Surrogate-model predictions

When B on Cu's site next to interstitial C in cuprite Cu2O is calculated with ML-estimated HSE06 hybrid DFT, the binding energy of the complex (neutral defects, > 0 is attractive) is 2.69 eV.
When Pt on C's site next to interstitial C in 4H-SiC (P63mc) is calculated with ML-predicted HSE06 hybrid DFT, the binding energy of the complex ($\mathrm{Pt_{C}}$′ + $\mathrm{C_{i}}^{×}$ → ($\mathrm{Pt_{C}}$-$\mathrm{C_{i}}$)′, > 0 is attractive) is 2.46 eV.
We ran estimated HSE06 hybrid DFT on the oxygen-vacancy pair (OSb–VSb) in gallium antimonide and found that its binding energy of the complex ($\mathrm{O_{Sb}}$′ + $\mathrm{V_{Sb}}$′ → ($\mathrm{O_{Sb}}$-$\mathrm{V_{Sb}}$)′′, > 0 is attractive) is 0.6 eV.
When the silver-iron pair (AgHf–FeHf) in monoclinic hafnia (P2$_{1}$/c, #14) is calculated with ML-HSE06 hybrid DFT, the binding energy of the complex (Fermi level at the host's own trapped hole's level, > 0 is attractive) is -0.01 eV.
We ran estimated HSE06 hybrid DFT on the phosphorus-carbon pair ($\mathrm{P_{Si}}$–$\mathrm{C_{i}}$) in alpha-quartz silica (P3$_{2}$21, #154) and found that its binding energy of the complex (neutral defects, > 0 is attractive) is 3.09 eV.
When Fe on In's site next to a vacancy of In in CuAu-I ordered InGaAs2 (P-4m2) (an ordered alloy) is calculated with surrogate HSE06 hybrid DFT, the binding energy of the complex (neutral defects, > 0 is attractive) is 0.24 eV.
We ran ML-predicted HSE06 hybrid DFT on the oxygen-oxygen pair (OSe–OSe) in zinc selenide and found that its binding energy of the complex (Fermi energy at the valence band edge, > 0 is attractive) is 0.12 eV.
When Zn on Si's site next to interstitial Cr in Si2N2O (Cmc21) is calculated with surrogate HSE06 hybrid DFT, the binding energy of the complex (neutral defects, > 0 is attractive) is 5.54 eV.
We ran estimated HSE06 hybrid DFT on the calcium-scandium pair (CaAl–ScAl) in aluminum nitride and found that its binding energy of the complex ($\mathrm{Ca_{Al}}^{×}$ + $\mathrm{Sc_{Al}}^{×}$ → ($\mathrm{Ca_{Al}}$-$\mathrm{Sc_{Al}}$)$^{×}$, > 0 is attractive) is 0.01 eV.
We ran ML-predicted HSE06 hybrid DFT on the titanium-fluorine pair ($\mathrm{Ti_{Ga}}$–$\mathrm{F_{i}}$) in monoclinic gallium(III) oxide and found that its binding energy of the complex ($\mathrm{Ti_{Ga}}^{×}$ + $\mathrm{F_{i}}$′ → ($\mathrm{Ti_{Ga}}$-$\mathrm{F_{i}}$)′, > 0 is attractive) is 0.32 eV.
We ran estimated HSE06 hybrid DFT on the fluorine-scandium pair (FO–ScBe) in wurtzite beryllium oxide (P6$_{3}$mc, #186) and found that its binding energy of the complex ($\mathrm{F_{O}}$′ + $\mathrm{Sc_{Be}}^{•}$ → ($\mathrm{F_{O}}$-$\mathrm{Sc_{Be}}$)$^{×}$, > 0 is attractive) is 3.14 eV.
When the carbon-fluorine pair ($\mathrm{C_{Te}}$–$\mathrm{F_{i}}$) in cadmium telluride is calculated with ML-HSE06 hybrid DFT, the binding energy of the complex ($\mathrm{C_{Te}}$′′ + $\mathrm{F_{i}}$′ → ($\mathrm{C_{Te}}$-$\mathrm{F_{i}}$)′′′, > 0 is attractive) is -0.53 eV.
When the indium-lithium pair (InGa–LiGa) in gallium arsenide is calculated with estimated HSE06 hybrid DFT, the binding energy of the complex ($\mathrm{In_{Ga}}^{×}$ + $\mathrm{Li_{Ga}}$′′ → ($\mathrm{In_{Ga}}$-$\mathrm{Li_{Ga}}$)′′, > 0 is attractive) is -0.02 eV.
We ran ML-estimated HSE06 hybrid DFT on In on Zr's site next to interstitial Co in HfZrO4 (Pc) (an ordered alloy) and found that its binding energy of the complex (Fermi energy at the conduction band edge, > 0 is attractive) is 0.19 eV.
When the arsenic-lanthanum pair (AsN–LaGa) in gallium nitride is calculated with ML-estimated HSE06 hybrid DFT, the binding energy of the complex (Fermi energy at the valence band edge, > 0 is attractive) is 0.44 eV.
When the sulfur-strontium pair (SO–SrAl) in theta-aluminum oxide (C2/m, #12) is calculated with estimated HSE06 hybrid DFT, the binding energy of the complex ($\mathrm{S_{O}}^{×}$ + $\mathrm{Sr_{Al}}$′ → ($\mathrm{S_{O}}$-$\mathrm{Sr_{Al}}$)′, > 0 is attractive) is 0.22 eV.